Within ML-r²SCAN, Nb4MoRh5 (Ibca) is found to have an optical reflectivity R at 450 nm of 61.9 %. Within ML-r²SCAN, tetragonal LaO₂Ti (P4/mmm) is found to have an optical reflectivity R at 450 nm of 35.6 %. Within ML-r²SCAN, orthorhombic As₂CrMnOs₄ (Amm2) is found to have an optical reflectivity R at 450 nm of 53.7 %. Within ML-r²SCAN, orthorhombic GeMn₂SiV₂ (Pmm2) is found to have an optical reflectivity R at 450 nm of 50.9 %. Within ML-r²SCAN, LaGaSn3 (P21/m) is found to have an optical reflectivity R at 450 nm of 63.9 %. trigonal AgHf₂MgPdPo₂ (P-3m1) was studied in ML-r²SCAN, where its optical reflectivity R at 450 nm equals 42.8 %. tetragonal HfMn₉Sc₂ (P4/mmm) was studied in ML-r²SCAN, where its optical reflectivity R at 450 nm equals 43.0 %. tetragonal AlFe₄GaRh₂ (P-4m2) was studied in ML-r²SCAN, where its optical reflectivity R at 450 nm equals 50.3 %. Within ML-r²SCAN, Yb2Ta4CuReC3 (R-3m) is found to have an optical reflectivity R at 450 nm of 44.9 %. Within ML-r²SCAN, Ti2Mn8Si3Pd2C4 (P3m1) is found to have an optical reflectivity R at 450 nm of 49.3 %. Within ML-r²SCAN, tetragonal B₄Rh₄Sc (P4₂/nmc) is found to have an optical reflectivity R at 450 nm of 50.5 %. orthorhombic Al₃FeHf₃Pd₂ (Immm) was studied in ML-r²SCAN, where its optical reflectivity R at 450 nm equals 50.5 %. tetragonal Bi₁₀Co₃Fe₂In₅ (P4/mmm) was studied in ML-r²SCAN, where its optical reflectivity R at 450 nm equals 63.6 %. rhombohedral Mg₃P₂Pt₇ (R32) was studied in ML-r²SCAN, where its optical reflectivity R at 450 nm equals 51.9 %. Ir2Y2B (Amm2) was studied in ML-r²SCAN, where its optical reflectivity R at 450 nm equals 47.8 %. Within ML-r²SCAN, cubic AuCu₄La (F-43m) is found to have an optical reflectivity R at 450 nm of 52.4 %. Within ML-r²SCAN, tetragonal GaMnPdPt (I-4m2) is found to have an optical reflectivity R at 450 nm of 50.1 %. YAlSn3 (I4mm) was studied in ML-r²SCAN, where its optical reflectivity R at 450 nm equals 68.4 %. tetragonal AuGePt₃ (I4mm) was studied in ML-r²SCAN, where its optical reflectivity R at 450 nm equals 54.5 %. Within ML-r²SCAN, TmFeGa (Pnma) is found to have an optical reflectivity R at 450 nm of 47.9 %. Within ML-r²SCAN, YIPt2Ge2 (Cm) is found to have an optical reflectivity R at 450 nm of 41.4 %. Within ML-r²SCAN, tetragonal Cr₅Pt₂Ta (P-4m2) is found to have an optical reflectivity R at 450 nm of 58.2 %. TiV2Rh9 (P4/mmm) was studied in ML-r²SCAN, where its optical reflectivity R at 450 nm equals 72.2 %. rhombohedral MgO₃Ru (R-3c) was studied in ML-r²SCAN, where its optical reflectivity R at 450 nm equals 23.9 %. orthorhombic BaCuP (Pnma) was studied in ML-r²SCAN, where its optical reflectivity R at 450 nm equals 35.3 %. monoclinic As₃Ge₃W₄Zr₄ (Pm) was studied in ML-r²SCAN, where its optical reflectivity R at 450 nm equals 48.1 %. Within ML-r²SCAN, monoclinic Si₃Sr₂Zn₂ (C2/m) is found to have an optical reflectivity R at 450 nm of 48.3 %. rhombohedral GePt₃Zr₄ (R-3m) was studied in ML-r²SCAN, where its optical reflectivity R at 450 nm equals 42.7 %. Within ML-r²SCAN, orthorhombic Ge₃La₂Rh₄Zn (Pmc2₁) is found to have an optical reflectivity R at 450 nm of 49.2 %. tetragonal Au₂Ca₅Ga (I-4) was studied in ML-r²SCAN, where its optical reflectivity R at 450 nm equals 63.3 %. ZnSr3Mg2 (P4mm) was studied in ML-r²SCAN, where its optical reflectivity R at 450 nm equals 56.6 %. Within ML-r²SCAN, YHf2InN (P4/mmm) is found to have an optical reflectivity R at 450 nm of 54.2 %.